Properties predicted by machine learning

[ML-r2SCAN+rVV10] HgB₂SnAs₄ (I4̄2m, No. 121), (103) slab: surface formation energy = 0.8 J m⁻²
[ML-r2SCAN+rVV10] AsOCl₂F (Pnma, No. 62), (100) slab: surface formation energy = 0.1 J m⁻²
[ML-r2SCAN] Li₂FeTiO₄ (Imma, No. 74), (001) slab: surface formation energy = 0.8 J m⁻²
[ML-r2SCAN+U] Sr2FeTeO6 (P21/c), (011) surface: surface formation energy = 1.0 J m⁻²
[ML-r2SCAN] SrCoSi (P6₃/mmc, No. 194), (101̄3) slab: surface formation energy = 1.0 J m⁻²
[ML-r2SCAN] Ba2Co3MoC4 (Pm-3n), (100) surface: surface formation energy = 0.9 J m⁻²
[ML-r2SCAN+U] MgZnMo₃O₈ (P6₃mc, No. 186), (101̄0) slab: surface formation energy = 1.7 J m⁻²
[ML-r2SCAN] LaScMn₃Zn₂ (Ama2, No. 40), (100) slab: surface formation energy = 1.3 J m⁻²
[ML-r2SCAN] ZrCoSi2 (Immm), (011) surface: surface formation energy = 2.0 J m⁻²
[ML-LDA] Pa2BeB10 (I4/mmm), (102) surface: surface formation energy = 2.4 J m⁻²
[ML-r2SCAN] BaCuInS₃ (Pna2₁, No. 33), (100) slab: surface formation energy = 0.5 J m⁻²
[ML-r2SCAN] RbHg4In2Ga3Se6S6 (P1), (1-10) surface: surface formation energy = 0.3 J m⁻²
[ML-r2SCAN] Sc₅Ti₅Fe₈Ni₂ (Cm, No. 8), (010) slab: surface formation energy = 2.0 J m⁻²
[ML-r2SCAN] Hf₃Sc₉PdAu₃ (Fm3̄m, No. 225), (331) slab: surface formation energy = 1.5 J m⁻²
[ML-r2SCAN] SrYScHf₂N₅ (R3m, No. 160), (011̄8) slab: surface formation energy = 1.2 J m⁻²
[ML-r2SCAN] TaAl₄ (Imma, No. 74), (011) slab: surface formation energy = 1.6 J m⁻²